Rough figures, taken from calculations and perturbed at random.

At the approximate r2SCAN with HSE06 band edges level, the Schottky barrier height for holes for amorphous SiO$_{2}$ covered by Nb$_{3}$Ta (remark: a learned potential made the glass; doubtful) is 5.9 eV.
For the E(impurity at interface) − E(impurity in bulk Si) of substitutional Te on Ge or Si sites at the Si$_{0.75}$Ge$_{0.25}$/Si(001) interface (areal density 1.69 × 10¹⁴ cm⁻²) (remark: the alloy is an ordered stand-in), approximate DFT-r2SCAN yields -0.03 eV.
If you need the energy at an interstitial site in the interface with respect to the main interfacial site for an interstitial oxygen impurity at the film-substrate interface of Si$_{0.5}$Ge$_{0.5}$ on Si(001) (areal density 1.69 × 10¹⁴ cm⁻²) (remark: the alloy is an ordered stand-in), approximate DFT-r2SCAN gives -0.01 eV.
In the approximate r2SCAN (Ansatz, on VASP's structure) description of As for Si in plane 4 (site 1, with 4 Si as neighbours) at a contact of amorphous Co0.50Si0.50 on Si, sample 1, the electron Schottky barrier shift Δφ$_{Bn}$ is -0.61 eV.
Method: approximate PBE0; property: ε(0/−) − E$_{v}$; structure: a vacancy of B next to interstitial H in h-BN (P63/mmc); value: 2.1 eV.
Here the complex binding energy for neutral defects (> 0 is attractive) for the Mg$_{Ga}$-Hf$_{Ga}$ associate in monoclinic gallium sesquioxide is given by approximate DFT-HSE06 as about 3.67 eV.
For reference, the approximate DFT-HSE06 complex binding energy for neutral defects (> 0 is attractive) for the S$_{N}$-As$_{N}$ associate in GaN (gallium mononitride) is -0.22 eV.
[approximate DFT-HSE06] The E$_{seg}$ (relative to bulk GaAs) for Be_Ga or Be_In at the In$_{0.5}$Ga$_{0.5}$P/GaAs(001) interface (areal density 1.56 × 10¹⁴ cm⁻²) is -0.04 eV.
When amorphous Al$_{2}$O$_{3}$ covered by crystalline Zr$_{3}$WC$_{4}$, interfacial oxygen 2 nm⁻² (remark: a learned potential made the glass) is treated with approximate DFT-r2SCAN, the unrelaxed work of separation is 3.3 J/m².
Evaluating the highest solute-jump saddle-point energy E$_{sp}$ for Ru migration by the vacancy mechanism in Pt (Fm-3m, fcc, on Pt's site, paired with a vacancy of Pt) (remark: The final single points moved r2SCAN's barrier by -0.27 eV, so it depends on the k-points, or on which electronic state a run finds) with approximate DFT-r2SCAN gives 1.9 eV.
If approximate r2SCAN+rVV10 with HSE06 band edges is used for ZrS$_{2}$/WSeTe bilayer (remark: unreliable, as it has next to no gap), the resulting conduction band offset (ZrS$_{2}$ relative to WSeTe) is about -1.85 eV.
Modelling PtSTe on MoTeS with approximate r2SCAN+rVV10 with HSE06 band edges, one finds that the conduction band offset (PtSTe relative to MoTeS) is 0.91 eV.
Using approximate DFT-r2SCAN, we find that the minimum segregation energy for Ru alloyed with Mn (T = 600 K) is about -0.4 eV.
Property: electron Schottky barrier shift Δφ$_{Bn}$; system: the Se_Ge defect with 5 Ti, 1 Ge and 3 Si neighbours in amorphous Ti$_{0.50}$(Si,Ge)0.50 at its contact with the Si$_{0.5}$Ge$_{0.5}$ substrate (site 17, wide sample 3); approximate r2SCAN (VASP, unrelaxed) value: -0.02 eV.
If approximate DFT-r2SCAN is used for F on O's site next to Li on Be's site in wurtzite BeO (P63mc), the resulting ε(+/0) − E$_{v}$ is about -0.12 eV.
The approximate DFT-r2SCAN data give the 3D migration barrier for diffusion of interstitial platinum in TiO$_{2}$ (titanium(IV) oxide) (I4$_{1}$/amd, No. 141, anatase, 2+ charge state) as about 1.91 eV.
The table lists the approximate DFT-r2SCAN change in the band offsets of Si$_{0.75}$Ge$_{0.25}$ relative to Si for substitutional N on Ge or Si sites at the Si$_{0.75}$Ge$_{0.25}$/Si(001) interface (areal density 1.69 × 10¹⁴ cm⁻²) (remark: another sort of site lies lower; the alloy is an ordered stand-in; a nearly equal site gives another shift) as 0.06 eV.
